Estimates from a network trained on simulations.

an ML model of a dielectric-dependent hybrid + SOC run on β-(AlxGa1−x)2O3 (x = 0.375)/β-AlxIn1−xGaO3 (x = 0.75) interface (substrate: β-Al1.25In0.25Ga0.5O3(010)) (remark: this method failed a lab check) finished: electron barrier from the first layer into the second = -0.30 eV
ML-HSE06 + SOC run on In0.0625Ga0.9375As0.5P0.5/AlxGa1−xAs (x = 0.375) interface (substrate: InAs(110)) (remark: this method failed a lab check) finished: electron barrier from the first layer into the second = 0.21 eV